Properties predicted by machine learning for real and hypothetical materials:

BaMg2Al2Ni (space group P31m) | ML-DFT (r2SCAN) | (ρλ)_max (worst transport axis) 33.0 ×10⁻¹⁶ Ω m²
rhombohedral Sr3CaTi4F24 (space group R-3) | ML-hybrid DFT (HSE06) | sub-gap reflectivity R 0.0391
PtV2Se2S4 (space group Cm) | ML-r2SCAN+rVV10 | interband contribution to ε2 at 0.5 eV 8.8
B15H16O2S (space group P-1) | ML-r2SCAN+rVV10 shifted to the HSE06 gap | long-wavelength birefringence 0.113
orthorhombic Ra2ZnS3 (space group Pnma) | ML-r2SCAN+SOC | spin-splitting coefficient α for conduction electrons 0.0000 eV Å
hexagonal Cs3Pa3Ge2O13 (space group P-62c) | ML-r2SCAN+U shifted to the HSE06 gap | refractive index along the c axis at 589 nm 1.90
orthorhombic BaCaTi2O6 (space group Amm2) | ML-DFT (r2SCAN) | universal anisotropy index A^U 3.2
CuNbTe4 (space group I4/mmm) | ML-r2SCAN+rVV10 | largest principal plasma frequency 3.47 eV